Compound	Theory	Gibbs energy of GB segregation [eV]
Ca dissolved in Cu at 750 K	ML-r2SCAN	-1.34